titanium (Ti) (Fm-3m), dilute solid solution of selenium
functional: ML-r2SCAN
dissolution energy from the elemental solute: -1.25 eV